Properties predicted by machine learning:

We ran ML-HSE on C₁₀H₁₀Na₂O₈S₂ (P2₁/c) and found that its predicted bandgap is 4.15 eV.
We ran ML-HSE on HfTi₂O₆ (Pm) and found that its predicted bandgap is 4.39 eV.